A fitted model's guesses for possibly hypothetical materials

indium trifluoride (P4/mbm, no. 127) by ML-DFT-r2SCAN → distance to the next valence band 0.00 eV
K₉Sc₂In₄SbTe₁₄ (R3̄, no. 148) by ML-r²SCAN+rVV10 → distance to the next valence band 0.13 eV
Be₂₆H₁₄Cl₂N₂O₄ (P1̄, no. 2) by ML-r²SCAN+rVV10 → distance to the next valence band 0.42 eV
Fr9Na6Mn2Cd3H25 (Immm) by ML-DFT-r2SCAN → distance to the next valence band 0.08 eV
Ba₆Al₇O₁₆F (I4̄2d, no. 122) by ML-DFT-r2SCAN → distance to the next valence band 0.00 eV
K3Zr4Tl3Ag2Se12 (P1) by ML-DFT-r2SCAN → distance to the next valence band 0.16 eV
Sr3Ge2 (P43212) by ML-DFT-r2SCAN → distance to the next valence band 0.00 eV
Li2HfO3 (C2/c) by ML-r²SCAN+rVV10 → distance to the next valence band 0.00 eV
Rb₃RhF₆ (C2/m, no. 12) by ML-DFT-r2SCAN → distance to the next valence band 0.00 eV
zircon-type thulium orthovanadate by ML-DFT-r2SCAN → distance to the next valence band 0.04 eV
BaPr4I8Cl6 (P-31m) by ML-r²SCAN+rVV10 → distance to the next valence band 0.04 eV
KTlSO₃ (P3̄m1, no. 164) by ML-DFT-r2SCAN → distance to the next valence band 0.42 eV